compound	space group	case	method	result
tetragonal AgAl$_4$Ni$_5$	P4/mmm, no. 123	(001) surface plane	ML-RPBE	adsorption energy of N by RPBE 0.8 eV
monoclinic C$_7$Hf$_{28}$N$_{11}$Ni$_2$	C2/m, no. 12	(20-1) surface plane	ML-RPBE	adsorption energy of O by RPBE -2.6 eV
Mn7Al45	C2/m	(20-1) surface	ML-r2SCAN	adsorption energy of S by r2SCAN -2.2 eV
orthorhombic HfIn$_4$Ta	Amm2, no. 38	(102) surface plane	ML-RPBE	adsorption energy of H by RPBE -0.5 eV
trigonal LiRh$_3$Zn$_4$	P3m1, no. 156	(0001) surface plane	ML-RPBE	adsorption energy of H by RPBE -0.4 eV
Ba2Sr3Sn30Rh20	P2/m	(011) surface	ML-r2SCAN	adsorption energy of CO by r2SCAN -1.8 eV
tetragonal SnTeTl$_2$	I-42d, no. 122	(110) surface plane	an ML model of the study of adsorption in HSE06+D4 (starting from r2SCAN+rVV10's structures)	adsorption energy of S by HSE06+D4 -0.1 eV
orthorhombic CoScSi$_2$	Cmcm, no. 63	(041) surface plane	an ML model of the study of adsorption in HSE06+D4 (starting from r2SCAN's structures)	adsorption energy of S by HSE06+D4 -2.5 eV
rhombohedral palladium(II) selenide	R-3m, no. 166	(0001) surface plane	ML-RPBE	adsorption energy of H by RPBE 0.3 eV
Zr3NbAl8	R3m	(0001) surface	ML-r2SCAN	adsorption energy of CO by r2SCAN -2.1 eV
tetragonal FeIr$_5$Rh$_2$	I4/mmm, no. 139	(100) surface plane	ML-RPBE	adsorption energy of O by RPBE 0.3 eV
cubic Pt$_4$YZr$_3$	Pm-3m, no. 221	(100) surface plane	ML-r2SCAN	adsorption energy of O by r2SCAN -2.5 eV
orthorhombic As$_2$NiRhY$_2$	Pmmn, no. 59	(010) surface plane	ML-r2SCAN	adsorption energy of H by r2SCAN -0.7 eV
Sc8NiZn2	C2/m	(001) surface	ML-RPBE	adsorption energy of OH by RPBE -2.4 eV
trigonal C$_3$TiZr$_2$	P-3m1, no. 164	(10-12) surface plane	an ML model of the study of adsorption in HSE06+D4 (starting from r2SCAN+rVV10's structures)	adsorption energy of H by HSE06+D4 -0.8 eV
monoclinic Al$_4$Ba$_6$La$_2$O$_{15}$	P2/c, no. 13	(013) surface plane	an ML model of the study of adsorption in HSE06 (starting from r2SCAN's structures)	adsorption energy of F by HSE06 -0.9 eV
orthorhombic CoSc$_2$Si$_6$Zn	Pmn2$_1$, no. 31	(120) surface plane	an ML model of the study of adsorption in HSE06+D4 (starting from r2SCAN's structures)	adsorption energy of OH by HSE06+D4 -1.7 eV
monoclinic Ga$_2$Mn$_5$Zn$_5$	C2/m, no. 12	(001) surface plane	ML-RPBE	adsorption energy of CO by RPBE -1.0 eV
orthorhombic CuRhSi	Pnma, no. 62	(112) surface plane	ML-RPBE	adsorption energy of S by RPBE -1.0 eV
trigonal AlGa$_2$Mg$_2$Sc	P-3m1, no. 164	(10-12) surface plane	ML-RPBE	adsorption energy of S by RPBE -2.0 eV
monoclinic FeMo$_3$O$_6$	Pc, no. 7	(100) surface plane	ML-r2SCAN	adsorption energy of S by r2SCAN -1.2 eV
tetragonal As$_2$Mn$_2$Pr	I4/mmm, no. 139	(001) surface plane	ML-r2SCAN	adsorption energy of H by r2SCAN -0.4 eV
hexagonal NiSiTa	P-62m, no. 189	(11-21) surface plane	ML-RPBE	adsorption energy of COOH by RPBE -1.5 eV
ScCo2CP	Cmcm	(011) surface	an ML model of the study of adsorption in HSE06+D4 (starting from r2SCAN's structures)	adsorption energy of CO by HSE06+D4 -2.2 eV
orthorhombic O$_6$RbTaU	Imma, no. 74	(001) surface plane	ML-RPBE	adsorption energy of O by RPBE 3.1 eV
tetragonal BLaNi$_2$Ru	P4/mmm, no. 123	(101) surface plane	ML-RPBE	adsorption energy of S by RPBE -2.6 eV
tetragonal BeCdGe$_2$N$_4$	I-4, no. 82	(110) surface plane	ML-r2SCAN	adsorption energy of H by r2SCAN -1.2 eV
Pr2Cd7	P-3m1	(0001) surface	ML-RPBE	adsorption energy of OH by RPBE -0.1 eV
monoclinic Ru$_4$S$_7$Se	Pm, no. 6	(101) surface plane	an ML model of the study of adsorption in HSE06+D4 (starting from r2SCAN's structures)	adsorption energy of S by HSE06+D4 -0.5 eV
orthorhombic Co$_5$Fe	Cmmm, no. 65	(001) surface plane	ML-RPBE	adsorption energy of H by RPBE -0.4 eV
triclinic P$_2$S$_6$V	P1, no. 1	(01-1) surface plane	ML-RPBE	adsorption energy of H by RPBE 0.1 eV
tetragonal FGe$_6$Sr$_{10}$	I-42m, no. 121	(001) surface plane	ML-RPBE	adsorption energy of N by RPBE 0.0 eV